film of CuI(10$\bar{1}$0) (P6$_3$mc) on K$_2$SO$_4$(100) (Pnma)
functional: ML-r2SCAN+rVV10 with HSE06 band edges
valence band offset of the film with respect to the substrate: 2.26 eV

ZrPd6Sn in P4/mmm
functional: ML-r2SCAN
compression modulus: 176 GPa

K2CaBr4 in I4/mmm
functional: ML-r2SCAN
ion-clamped dielectric constant (r²SCAN): 2.61

PbSi4Te4Se in R3m
functional: ML-r2SCAN
compression modulus: 39.7 GPa

PdAl$_2$ in No. 225, (110)-oriented surface
functional: ML-r2SCAN
work function Φ: 4.50 eV

Ti2PdGeSi in C2/m, (100) surface
functional: ML-r2SCAN
work function Φ: 4.01 eV

Ni$_8$InSn$_2$ in No. 71
functional: ML-r2SCAN
compression modulus: 163 GPa

BiCuRuO$_5$ in No. 15
functional: ML-r2SCAN
remark: without LO-TO splitting
highest-frequency Γ mode without LO–TO splitting: 718 cm^-1

Ge$_{47}$Se$_{42}$Si$_{11}$ glass
functional: an ML model of a learned potential
ρ: 4.35 g/cm^3

Ba$_2$CaWO$_6$ in No. 87, Cs at the Ba position (CsBa)
functional: ML-r2SCAN with HSE06 band edges
remark: further charges may be stable
acceptor ionization energy (0/1-): 1.03 eV

ErSi–InGaP$_2$(110) interface
functional: ML-r2SCAN
specific interface energy γ$_i$: -0.45 J/m^2

HfO$_2$ with a Co$_3$Ga metal gate
functional: ML-r2SCAN
remark: a learned potential made the glass
unrelaxed work of separation: 1.30 J/m^2

BPTeSe3 in P-1, (010) surface
functional: ML-r2SCAN+rVV10
E$_{vac}$ − E$_{VBM}$: 5.41 eV

Y$_{0.75}$Si$_{0.25}$O$_{1.625}$ glass
functional: ML-r2SCAN
remark: a learned potential made the glass
zero-frequency dielectric constant: 14.9

Ra$_5$Gd$_3$Ga$_2$Cu$_5$Se$_{15}$ in No. 1, absolute temperature 300 K
functional: ML-r2SCAN+rVV10
phonon thermal conductivity of the isotopically pure crystal: 0.70 W/m·K

Ge3SSe2 in P3m1, interstitial Se, in the growth that favours it most
functional: ML-r2SCAN+rVV10 with HSE06 band edges
remark: further charges may be stable
formation energy with the Fermi level at midgap: 1.99 eV

In$_{0.375}$Al$_{0.5}$Ga$_{0.125}$P/Ge heterojunction, strained to AlAs (001)
functional: ML-HSE06+SOC
remark: this method failed a lab check
valence band offset of the first layer with respect to the second layer: -1.29 eV

TaN(100)–InSe monolayer interface
functional: ML-r2SCAN+rVV10
unrelaxed work of separation W$_{sep}$: 2.59 J/m^2

amorphous Sb19Ge16Te65
functional: ML-r2SCAN+D3
remark: a learned potential made the glass
formation energy E$_f$: 0.03 eV atom⁻¹

Ni(001) on CaMoO4(112) (scheelite structure)
functional: ML-r2SCAN+rVV10 with HSE06 band edges
electron Schottky barrier: 0.74 eV

P42/mnm RuO2(100) on P-3m1 MgI2(0001)
functional: ML-r2SCAN+rVV10 with HSE06 band edges
remark: this method failed a lab check
electron Schottky barrier: 3.01 eV

Ga(010) on In2O3(01−12) (corundum structure)
functional: ML-r2SCAN+rVV10 with HSE06 band edges
electron Schottky barrier: -0.43 eV

Ge$_{27}$S$_{63}$Sb$_{10}$ glass
functional: ML-r2SCAN+D3
remark: a learned potential made the glass
predicted band gap E$_g$ excluding band-tail states: 2.25 eV

Hg$_2$P$_2$O$_7$·2H$_2$O in No. 2, F at the O position (FO)
functional: ML-r2SCAN with HSE06 band edges
remark: further charges may be stable
charge-state transition level (1+/0) referenced to the VBM: 3.04 eV

amorphous Ta47Zn39Pb14 oxide
functional: ML-r2SCAN+rVV10
remark: a learned potential made the glass
ΔE$_f$: -2.46 eV atom⁻¹

Y3Zn2Ta3O14 in R-3m
functional: ML-r2SCAN
ion-clamped dielectric constant (r²SCAN): 4.60

amorphous Mg32S44Ge24
functional: ML-r2SCAN
remark: a learned potential made the glass
zero-frequency dielectric constant: 12.3

MgAl$_2$TiO$_6$ in No. 146, absolute temperature 300 K
functional: ML-r2SCAN+U
phonon thermal conductivity of the isotopically pure crystal: 13.0 W/m·K

Er3CuSnS7 in P63, Sb on Sn's site
functional: ML-HSE06
remark: further charges may be stable; 4f levels left out
acceptor ionization energy (0/1-): 1.42 eV

Zn2Mg3Ge5 in P21/c
functional: ML-r2SCAN
formation energy from the elements: -0.04 eV atom⁻¹

Al$_{36}$S$_{12}$Sb$_{25}$Te$_{27}$ glass
functional: ML-r2SCAN with HSE06's shift
remark: a learned potential made the glass; this method failed a lab check
predicted Tauc gap: 1.06 eV

amorphous Ti45Si28La27 oxide
functional: ML-r2SCAN with HSE06's shift
remark: a learned potential made the glass; this method failed a lab check
predicted Tauc gap: 4.42 eV